Estimates, from a fitted model

compound | ML-estimated modulus of compression [GPa]
rubidium trichlorostannate = 16.8
CeAl₅Co = 98
Ga4SiC4 (space group P63mc) = 155
Ga₇Co₃Pb₂O₁₇ = 160
TlSeBr = 19.3
TaAl = 176
EuFe₄CuAs₄ = 78
In₁₂Si₅Sn₁₄ = 47.7
AlNbTiS = 144
Nb₀.₈₁Mo₀.₁₉ (space group Im3̄m, cubic) = 184
Ca₅Si₂As₆ = 54
SrMg2Bi2 = 36.5
Tm₂W₄O₁₁ = 173
Na₆Bi₆Sb₂O₁₇ = 54
tricopper silicide (space group Pm3̄m, cubic) = 143
BSbO₄ = 85
Zr₀.₃Hf₀.₇ = 103
K2RhB2 = 30.2
BrOSn = 26.3
CuH0.96O0.04 = 75
Ga2GeO4(OH)2 = 96
GeMo₆S₈ = 85
LaGa3Pt = 99
SrLiF3 = 79